Values estimated by a neural network for known or invented materials:

compound	symmetry	system	theory	remark	result
SrHf0.5Ti0.5O3/Ba0.5Pb0.5Hf0.75Ti0.25O3 heterojunction, coherently strained to (001)-oriented Ba0.5Ca0.5HfO3	-	-	an ML model of a dielectric-dependent hybrid + SOC	this method failed a lab check	hole barrier from the first layer into the second -0.63 eV
β-Al0.5In0.5GaO3/β-(In0.125Ga0.875)2O3 heterojunction, coherently strained to (010)-oriented β-Al0.75Ga1.25O3	-	-	an ML model of a dielectric-dependent hybrid + SOC	this method failed a lab check	hole barrier from the first layer into the second 0.27 eV
Cu16InAl15Se16S16	C2	(201) surface	ML-r2SCAN	-	surface energy 0.53 J/m2
LiMgCuCoMn2O8	P4_3, #78	-	ML-HSE06	-	formation energy -1.77 eV/atom
KZr5Bi30Se15	P4/m, #83	(210)-oriented surface	ML-RPBE	-	adsorption energy of H by RPBE 0.17 eV
a-Al2O3 with a Bi3Mn overlayer	-	-	ML-r2SCAN	a learned potential made the glass	unrelaxed work of separation 0.16 J/m²
AgInSiSe4	I-4	-	ML-r2SCAN and r2SCAN+rVV10	-	static dielectric constant 9.6
I4/m Ba2CaWO6(101) on Pmn21 Cu2HgSiSe4(110)	-	-	ML-r2SCAN+rVV10 with HSE06 band edges	-	valence offset (film less substrate) -1.19 eV
NaCuP4S10O2	R3m, #160	-	ML-r2SCAN+rVV10	-	bulk modulus 17.9 GPa
Li6LaSb3	R-3m, #166	-	ML-r2SCAN	-	bulk modulus 38.7 GPa
A15 Mo	-	dilute Cu dopant	ML-r2SCAN	-	heat of solution from its element 0.75 eV
MgCdSeS	R3m, #160	-	ML-r2SCAN	-	mean lattice thermal conductivity with one isotope of each element at 300 K by the Boltzmann equation in r2SCAN 10.0 W/(m K)
Hf6RhZn5	Immm, #71	-	ML-r2SCAN, from the Fermi surface	-	mean plasma frequency 2.31 eV
melt-quenched amorphous In0.43Zn0.39Si0.18O1.395	-	-	ML-r2SCAN	a learned potential made the glass	static dielectric constant 12.6
Ti8Al8Ag4Pd3Au	P-3	-	ML-r2SCAN	-	shear modulus 57 GPa
CaIrO3	Fm-3m, #225	-	ML-r2SCAN	-	plasma frequency 2.50 eV
Bi2Te10Ir2RuRh6	P-3m1	(10-12) surface	ML-r2SCAN	-	adsorption energy of H by r2SCAN -0.49 eV
SrHf0.25Sn0.75O3/LaScO3 heterojunction, coherently strained to (001)-oriented SrHf0.25Sn0.75O3	-	-	an ML model of a dielectric-dependent hybrid + SOC	this method failed a lab check	electron barrier from the first layer into the second 1.48 eV
PtS2	R-3m	F on S's site	ML-HSE06	further charges may be stable	transition level above valence band (+1/0) 1.00 eV
Sr6Ta2Cr3BiO18	I4/mmm, #139	-	ML-r2SCAN	-	bulk modulus 171 GPa
ZnY2O4	Pnma, #62	O diffusion via vacancies, ion charge: -2, path: the easiest	ML-HSE06 on a learned potential's paths	-	migration barrier 0.71 eV
MgScZrN3	P3_112, #151	(10-11)-oriented surface	ML-r2SCAN	-	ionization energy 4.11 eV
ScPO4	P6_422, #181	(11-20)-oriented surface	ML-r2SCAN	-	surface energy 0.75 J/m2
NaAlGaPbF9	P-31c, #163	-	ML-r2SCAN	-	formation energy -3.18 eV/atom